Estimated by a model fitted to DFT

Formula  Method  Remark  Result
interface between Li (110) and FeB-structured TiSi (110)  ML-predicted r2SCAN+rVV10  this method has passed no lab check, and failed one on pairs that react  interface separation energy 1.8 J/m^2
Im-3m Nb(111) on P-3m1 Ni2In3(01-11)  ML-predicted r2SCAN+rVV10  -  work of separation per unit area 3.1 J/m^2